Rough figures, taken from calculations and perturbed at random

formula	case	method	remark	result
zinc-blende gallium phosphide	V_P-mediated N_P diffusion, q=+1	approximate r2SCAN meta-GGA	At the lowest form or the saddle a carrier is only weakly bound, and spreads over much of the supercell	ΔEm for 3D migration 2.8 eV
4H-silicon carbide	F diffusing interstitially, q=-1	approximate r2SCAN meta-GGA	-	2D migration barrier in the (0 0 1) plane 2.23 eV
zinc-blende boron nitride	H diffusing interstitially, q=+1	approximate HSE06 hybrid DFT	-	ΔEm for 3D migration 0.18 eV
zinc-blende gallium arsenide	V_As-mediated P_As diffusion, q=+1	approximate r2SCAN meta-GGA	-	ΔEm for 3D migration 2.44 eV